Approximate values from a learned model for materials that may not exist (not calculations).

Calculations on ClF2Pr in R-3m with ML-r2SCAN+rVV10 yield a stiffness coefficient c44 of 27 GPa.
With ML-r²SCAN, we obtain for Hf2RhZr in P4/mmm a stiffness coefficient c44 of 69 GPa.
Calculations on BH4NO8P2Zn in P-1 with ML-r²SCAN yield a stiffness coefficient c44 of 24 GPa.
With ML-r2SCAN+rVV10, we obtain for K4Pu3S8U in R-3m a stiffness coefficient c44 of 26 GPa.
Calculations on Ge4MgMnNi6 in R3 with ML-r²SCAN yield a stiffness coefficient c44 of 45 GPa.
Calculations on Rb3CoO3 in P-1 with ML-r2SCAN+U yield a stiffness coefficient c44 of 13 GPa.
With ML-r²SCAN, we obtain for AgRhTi5 in P4/mmm a stiffness coefficient c44 of 64 GPa.
With ML-r²SCAN, we obtain for Ba3Br2Dy2O5 in I4/mmm a stiffness coefficient c44 of 22 GPa.
With ML-r2SCAN+rVV10, we obtain for SiC5N2H5Br in P-1 a stiffness coefficient c44 of 6 GPa.
Calculations on Ba2Ga3O18Ra4Sb3 in P31 with ML-r²SCAN yield a stiffness coefficient c44 of 53 GPa.
Calculations on Cu2Pd2Sr3 in C2/m with ML-r²SCAN yield a stiffness coefficient c44 of 25 GPa.
Calculations on HfNi7 in Fm-3m with ML-r²SCAN yield a stiffness coefficient c44 of 117 GPa.
With ML-r²SCAN, we obtain for AgAlCuF6 in C2/c a stiffness coefficient c44 of 15 GPa.
Calculations on C5H7N11O6 in P-1 with ML-r2SCAN+rVV10 yield a stiffness coefficient c44 of 10 GPa.
Calculations on La2P3Pd4Zn in I4/mmm with ML-r²SCAN yield a stiffness coefficient c44 of 61 GPa.
Calculations on Ir5Pt6 in Immm with ML-r²SCAN yield a stiffness coefficient c44 of 137 GPa.
With ML-r²SCAN, we obtain for C2FeLa9S3Si in P-4m2 a stiffness coefficient c44 of 29 GPa.
Calculations on Hf4O20SrTi4Zn3 in Pmma with ML-r²SCAN yield a stiffness coefficient c44 of 72 GPa.
With ML-r²SCAN, we obtain for Ti3Ir2CuGa2Co in Amm2 a stiffness coefficient c44 of 79 GPa.
With ML-r²SCAN, we obtain for Ga4Pt4Sb3 in I-43m a stiffness coefficient c44 of 30 GPa.
With ML-r²SCAN, we obtain for In2Sn12Sr5 in Cmcm a stiffness coefficient c44 of 17 GPa.
Calculations on Fe9Hf9In3Y in P4/mmm with ML-r²SCAN yield a stiffness coefficient c44 of 52 GPa.
With ML-r²SCAN, we obtain for InPd2Ta in P4/mmm a stiffness coefficient c44 of 78 GPa.
With ML-r²SCAN, we obtain for Au2NiSrZn in P-6m2 a stiffness coefficient c44 of 27 GPa.